1. ZrTaIr2 (No. 225), (331) face: ML-r²SCAN electron work function 3.96 eV
2. film of hexagonal Ti2AlC(0001) on orthorhombic ScAlN2(100) [wurtzite (11-20)]: ML-r2SCAN+rVV10 (remark: this method failed a lab check) ideal work of separation (W_sep) 3.14 J/m²
3. Ta2O5-Al2O3-SiO2 glass (26.7 mol% Ta2O5 and 26 mol% Al2O3, balance SiO2): ML-HSE06 (remark: a learned potential made the glass) predicted band gap Eg including band-tail states 4.91 eV
4. P63/mmc Dy(10-10) on Im-3m Ta(110): ML-r2SCAN+rVV10 (remark: this method failed a lab check) ideal work of separation (W_sep) 3.06 J/m²
5. C11H13CuNO6 (P21), at 300 K: ML-r²SCAN isotopically pure lattice thermal conductivity 1.34 W m-1 K-1
6. RbTiSbO4 (No. 11): ML-r2SCAN+U and HSE06 high-frequency relative permittivity 3.33
7. Cs2Ag2Cu2TaVS8 (No. 4): ML-r²SCAN ε∞ (r2SCAN) 4.70
8. C16H15ZnClN2O2S (No. 2): ML-r2SCAN+rVV10 CBM effective mass 7.5 m_e
9. Hf3In3Cu4SbTe2Se9 (No. 2): ML-HSE06 predicted energy gap 0.91 eV
10. perovskite YScO3(100)/cubic C(100): ML-r2SCAN+rVV10 with HSE06 band edges ΔEv (film relative to the substrate) -2.54 eV
11. hexagonal AgCoO2(0001)/rhombohedral CaPdF6(11-20): ML-r2SCAN+rVV10 with HSE06 band edges ΔEv (film relative to the substrate) 2.25 eV
12. Si0.85Na0.12Ca0.03O0.72N0.72 glass: ML-r2SCAN+rVV10 (remark: a learned potential made the glass) mass density (ρ) 2.71 g cm⁻³
13. ZrGa–ZnSe(001) interface: ML-r²SCAN γ_int -0.33 J/m²
14. Rb2Pu2HfS6 (No. 12): ML-HSE06 predicted energy gap 2.36 eV
15. Li4MnFeO6 (I-4): ML-r2SCAN+U and HSE06 static relative permittivity 11.4
16. crystalline Nb3Ni on top of amorphous HfO2: ML-r²SCAN (remark: a learned potential made the glass; this method failed a lab check) metal gate effective work function 3.85 eV
17. MnCoP8 (No. 15), (201) face: ML-r²SCAN surface formation energy 1.15 J/m²
18. amorphous SiO2/HfO2 interface modified by an oxide layer of 75 at.% Gd and 25 at.% Mg on a cation basis: ML-r²SCAN (remark: a learned potential made the glass; this method failed a lab check; the HfO2 is largely crystalline) threshold-voltage change (ΔVTH) -0.439 V
19. Ga2Ti8GeO21 (No. 44): ML-r²SCAN (remark: without LO-TO splitting) top zone-centre optical mode 851 cm-1
20. BaMg6Mn3S14 (No. 227): ML-r2SCAN, quasi-harmonic to first order r²SCAN orientation-averaged coefficient of linear thermal expansion at room temperature 11.8 ×10⁻⁶ K⁻¹
21. AlSiGe2Te3Se4 (No. 46): ML-r2SCAN+rVV10 isotope-pure κph at room temperature, averaged over directions (BTE, r2SCAN) 1.09 W m-1 K-1
22. Y14Hf3CrGeB7 (No. 8): ML-r²SCAN ρ(300 K) 180 micro-ohm cm
23. 1L WSe2 contacted by Ti2CCl2: ML-r2SCAN+rVV10 unrelaxed work of separation W_sep 0.29 J/m²
24. ZnO-ZrO2 glass (32 mol% ZrO2, balance ZnO): ML-r2SCAN+rVV10 (remark: a learned potential made the glass) mass density (ρ) 5.53 g cm⁻³